Properties predicted by machine learning for possibly hypothetical materials

MgTiO3(10−14) with a CoAl(110) overlayer was studied in ML-r2SCAN+rVV10 with HSE06 band edges, where its n-type barrier height equals 1.06 eV.

LaScO3(010) with a Rh(001) overlayer was studied in ML-r2SCAN+rVV10 with HSE06 band edges, where its n-type barrier height equals 3.37 eV.

CoAl(110) on GaN(10−10) (wurtzite structure) was studied in ML-r2SCAN+rVV10 with HSE06 band edges, where its n-type barrier height equals 1.34 eV.

Within ML-r2SCAN+rVV10 with HSE06 band edges, β-gallia-structured Al2O3(100) with a Ga(010) overlayer is found to have an n-type barrier height of 3.32 eV.

BaO(001) with an Au(111) overlayer was studied in ML-r2SCAN+rVV10 with HSE06 band edges, where its n-type barrier height equals 2.56 eV.

Within ML-r2SCAN+rVV10 with HSE06 band edges, Hf-ended SrHfO3(010) with a TiN(001) overlayer is found to have an n-type barrier height of 1.50 eV.

SnO2-ended BaSnO3(001) with a Sn(100) overlayer was studied in ML-r2SCAN+rVV10 with HSE06 band edges, where its n-type barrier height equals -0.23 eV.

PbWO4(101) with a Sn(100) overlayer was studied in ML-r2SCAN+rVV10 with HSE06 band edges, where its n-type barrier height equals 1.87 eV.

Hf-ended SrHfO3(010) with a Bi(0001) overlayer was studied in ML-r2SCAN+rVV10 with HSE06 band edges, where its n-type barrier height equals 3.12 eV.

Si2N2O(110) with an Al3Sc(111) overlayer was studied in ML-r2SCAN+rVV10 with HSE06 band edges, where its n-type barrier height equals 3.71 eV.

Within ML-r2SCAN+rVV10 with HSE06 band edges, Al(111) on CaTiO3(100) (orthorhombic perovskite structure) is found to have an n-type barrier height of 0.02 eV.

Within ML-r2SCAN+rVV10 with HSE06 band edges, CuAlO2(01−12) with a Be(0001) overlayer is found to have an n-type barrier height of 2.01 eV.

MgF2(100) with a Sn(100) overlayer was studied in ML-r2SCAN+rVV10 with HSE06 band edges, where its n-type barrier height equals 2.26 eV.

Within ML-r2SCAN+rVV10 with HSE06 band edges, BiOCl(001) with a Sn(100) overlayer is found to have an n-type barrier height of -0.08 eV.

Within ML-r2SCAN+rVV10 with HSE06 band edges, InTaO4(−111) with a Pd(001) overlayer is found to have an n-type barrier height of 2.49 eV.

Cr(110) on LiCl(001) (rock salt structure) was studied in ML-r2SCAN+rVV10 with HSE06 band edges, where its n-type barrier height equals 2.98 eV.